Predictions of a model fitted to DFT for known or invented materials (not simulated directly):

K₁₂O₆Sn₃Sr₄ (space group Pbam)
functional: ML-DFT-r2SCAN
solar absorptance αs (opaque): 73.7 %

Hf₂NiTe₆ (space group C2/m)
functional: ML-r2SCAN+rVV10
interband imaginary permittivity ε″ at 2 eV: 9.6

Y3O2F5 (space group Pnma)
functional: ML-DFT-r2SCAN
Debye temperature from the mean phonon frequency: 555 K

Mg₂MnSe₄Si (space group Pmn2₁)
functional: ML-DFT-r2SCAN
constant-volume specific heat capacity at 298 K: 0.411 J/(g K)

AgGaLa₂S₅ (space group Cmc2₁)
functional: ML-DFT-r2SCAN
polaron-renormalized electron effective mass: 0.99 m_0

O₂Sn (space group Pnma), neutral missing oxygen atom, O-rich limit
functional: ML-DFT-r2SCAN
formation energy before relaxation: 4.22 eV

H₂NiPt₃ (space group P-3m1)
functional: ML-DFT-r2SCAN
minimum unscreened plasma energy over polarizations: 4.44 eV

Cr6C (space group Pmmm)
functional: ML-DFT-r2SCAN
interband imaginary permittivity ε″ at 5 eV: 10.1

Fe₂NpS₁₂Ta₂Th (space group C2/m)
functional: ML-DFT-HSE06
predicted min. direct gap (incl. SOC): 1.40 eV

GaP₁₋ₓSbₓ (x = 0.625)/GaAs₁₋ₓSbₓ (x = 0.1875) heterojunction (substrate: GaAs(001))
functional: ML-HSE06 with spin–orbit coupling
predicted bandgap of GaP₀.₃₇₅Sb₀.₆₂₅: 0.93 eV

AcN₅ (space group P2₁/m)
functional: ML-r2SCAN with spin–orbit coupling
conduction-band spin splitting: 0.0 meV

H₂₃NbO₄Se₁₀ (space group P-1)
functional: ML-r2SCAN+rVV10
valence-band separation Ev1 − Ev2: 0.085 eV